ML-HSE06+SOC gives In0.875Ga0.125As/GaAs0.5P0.5 on InAs(110) (remark: this method failed a lab check) an electron barrier from the first layer into the second of 0.2 eV.
ML-HSE06+SOC gives the Zn0.25Cd0.75Se0.3125Te0.6875–CdTe heterointerface on a (110) CdTe substrate (remark: this method failed a lab check) an electron barrier from the first layer into the second of 0.4 eV.
ML-HSE06+SOC gives Al0.625Ga0.375As/In0.75Al0.25P on GaAs(001) (remark: this method failed a lab check) an electron barrier from the first layer into the second of -0.1 eV.
ML-HSE06+SOC predicts that InAs0.1875P0.75Sb0.0625/In0.3125Al0.6875As on InP(110) (remark: this method failed a lab check) has an electron barrier from the first layer into the second of 0.5 eV.
ML-HSE06+SOC gives GaAs/Hg0.0625Zn0.9375S0.6875Te0.3125 on GaAs(001) (remark: this method failed a lab check) an electron barrier from the first layer into the second of 0.1 eV.
ML-HSE06+SOC gives the Ga0.9375In0.0625As–Ga0.4375Al0.5625As heterointerface on a (001) GaAs0.75Sb0.25 substrate (remark: this method failed a lab check) an electron barrier from the first layer into the second of 0.5 eV.
ML-HSE06+SOC predicts that Mg0.5Cd0.5Se/In0.1875Al0.75Ga0.0625As0.8125Sb0.1875 on Zn0.375Cd0.625Se(001) (remark: this method failed a lab check) has an electron barrier from the first layer into the second of 0.5 eV.
ML-HSE06+SOC predicts that the AlSb–In0.5625Al0.4375As0.4375Sb0.5625 heterointerface on a (001) GaAs substrate (remark: this method failed a lab check) has an electron barrier from the first layer into the second of 0.0 eV.
ML-HSE06+SOC gives the In0.125Ga0.875As0.625Sb0.375–Ga0.125In0.875P heterointerface on a (110) Hg0.25Mg0.75Se substrate (remark: this method failed a lab check) an electron barrier from the first layer into the second of 0.0 eV.
ML-HSE06+SOC predicts that the AlSb0.9375As0.0625–In0.25Al0.75As0.4375Sb0.5625 heterointerface on a (001) GaSb substrate (remark: this method failed a lab check) has an electron barrier from the first layer into the second of -0.2 eV.
ML-HSE06+SOC predicts that the Zn0.625Mg0.375S0.875Se0.125–Hg0.125Zn0.875S0.25Se0.75 heterointerface on a (001) GaAs substrate (remark: this method failed a lab check) has an electron barrier from the first layer into the second of -0.6 eV.
ML-HSE06+SOC gives AlAs0.5P0.5/Zn0.875Mg0.125Se0.625Te0.375 on GaAs(001) (remark: this method failed a lab check) an electron barrier from the first layer into the second of 0.3 eV.
ML-HSE06+SOC gives In0.625Al0.375As/Al0.25Ga0.75Sb on GaAs(001) (remark: this method failed a lab check) an electron barrier from the first layer into the second of 0.2 eV.
ML-HSE06+SOC predicts that the Ga0.8125In0.1875As–Hg0.3125Zn0.6875S0.5Se0.5 heterointerface on a (110) GaAs substrate (remark: this method failed a lab check) has an electron barrier from the first layer into the second of -0.3 eV.
ML-HSE06+SOC predicts that In0.5625Ga0.4375As0.0625P0.9375/In0.75Ga0.25P on GaAs(001) (remark: this method failed a lab check) has an electron barrier from the first layer into the second of -0.1 eV.
ML-HSE06+SOC predicts that the In0.125Al0.875As0.9375Sb0.0625–Ga0.8125Al0.1875Sb heterointerface on a (110) InAs substrate (remark: this method failed a lab check) has an electron barrier from the first layer into the second of 0.3 eV.
ML-HSE06+SOC gives the Mg0.8125Hg0.1875S–CdTe0.25S0.75 heterointerface on a (001) Zn0.375Cd0.625S substrate (remark: this method failed a lab check) an electron barrier from the first layer into the second of -0.5 eV.
ML-HSE06+SOC gives the GaSb0.9375As0.0625–In0.125Al0.3125Ga0.5625As0.5625Sb0.4375 heterointerface on a (001) InP substrate (remark: this method failed a lab check) an electron barrier from the first layer into the second of -0.2 eV.
ML-HSE06+SOC predicts that Al0.0625Ga0.9375P/InP on Al0.3125Ga0.6875P(001) (remark: this method failed a lab check) has an electron barrier from the first layer into the second of -0.5 eV.
ML-HSE06+SOC gives the InP0.8125As0.1875–Al0.5In0.5As heterointerface on a (110) GaAs substrate (remark: this method failed a lab check) an electron barrier from the first layer into the second of 0.3 eV.
ML-HSE06+SOC gives Al0.375Ga0.625P0.6875Sb0.3125/In0.375Al0.625As0.5P0.5 on GaAs(001) (remark: this method failed a lab check) an electron barrier from the first layer into the second of -0.1 eV.
ML-HSE06+SOC predicts that the Al0.3125In0.6875P–Ga0.25In0.75As heterointerface on a (001) InP substrate (remark: this method failed a lab check) has an electron barrier from the first layer into the second of -0.8 eV.
ML-HSE06+SOC gives the GaSb–In0.5Ga0.5As0.25P0.75 heterointerface on a (001) InP substrate (remark: this method failed a lab check) an electron barrier from the first layer into the second of -0.5 eV.
ML-HSE06+SOC predicts that the Cd0.9375Zn0.0625Te–MgTe heterointerface on a (110) CdTe substrate (remark: this method failed a lab check) has an electron barrier from the first layer into the second of 1.0 eV.
ML-HSE06+SOC predicts that the In0.75Al0.1875Ga0.0625As–In0.625Al0.125Ga0.25As heterointerface on a (110) GaSb substrate (remark: this method failed a lab check) has an electron barrier from the first layer into the second of -0.1 eV.
ML-HSE06+SOC gives the In0.3125Al0.6875As0.25P0.75–AlP0.625As0.375 heterointerface on a (001) GaAs substrate (remark: this method failed a lab check) an electron barrier from the first layer into the second of -0.2 eV.
ML-HSE06+SOC predicts that the Mg0.8125Cd0.1875S–GaP0.1875As0.8125 heterointerface on a (001) GaSb substrate (remark: this method failed a lab check) has an electron barrier from the first layer into the second of -0.7 eV.
ML-HSE06+SOC gives the In0.0625Al0.1875Ga0.75As–Al0.125Ga0.875As0.1875Sb0.8125 heterointerface on a (110) InP0.9375Sb0.0625 substrate (remark: this method failed a lab check) an electron barrier from the first layer into the second of 0.6 eV.
ML-HSE06+SOC predicts that the Ga0.875In0.125As–GaP0.0625As0.9375 heterointerface on a (001) InP substrate (remark: this method failed a lab check) has an electron barrier from the first layer into the second of 0.1 eV.
ML-HSE06+SOC predicts that In0.6875Ga0.3125As0.875Sb0.125/In0.6875Al0.3125As0.875Sb0.125 on InP(110) (remark: this method failed a lab check) has an electron barrier from the first layer into the second of 0.3 eV.
ML-HSE06+SOC predicts that GaSb/InP0.6875Sb0.3125 on In0.0625Ga0.9375Sb(001) (remark: this method failed a lab check) has an electron barrier from the first layer into the second of -0.5 eV.
ML-HSE06+SOC predicts that the Zn0.6875Hg0.3125Se–In0.3125Al0.4375Ga0.25Sb heterointerface on a (001) In0.625Ga0.375Sb substrate (remark: this method failed a lab check) has an electron barrier from the first layer into the second of 1.0 eV.